Estimates, from a fitted model

Columns: ML-estimated band-gap energy [eV]; ML-estimated volume per atom [Å³]
Ho2K3RbS5 is 3.12 28.5
Tb0.05Ca0.95Ag2S2 is 2.19 20.8
BaGa2Fe2Se6 is 1.38 25.0
Hg3As0.97P0.03Se4I is 2.14 28.6
ScSiSe3 is 1.67 24.1
lanthanum orthoantimonate (C2/c, #15) is 3.93 14.31
LaBi0.83Sc0.17Fe2O6 is 2.05 12.26
Al2Ag2Bi2S3Br8 is 2.01 28.6
CsPbCl1.95Br1.05 is 2.70 36.1
Pd(BrO3)2 is 1.83 15.00
As1.92S0.08Te3 is 0.71 28.3
Eu4Mg2Te5O12 is 1.97 16.06
K1.92Rb0.08Hg3Ge2S8 is 2.69 25.8
BiSBr0.02Cl0.98 is 1.90 25.5
RbPb2Cl5 is 4.35 28.5
LiSe2Ce is 2.06 24.6
Cs2Li3AuO4 is 2.79 16.40
NaCe2NbN4 is 1.90 14.90
Sr2V2CuO8 is 2.09 14.25
cesium hexabromoselenate is 2.19 34.1
Nb2S0.4O4.6 is 2.62 13.60
Ba2Ti4O9F2 is 3.20 12.93
PbW0.85Mo0.15O4 is 3.73 14.95
K2Bi8Se2.94Te0.06 is 0.38 33.4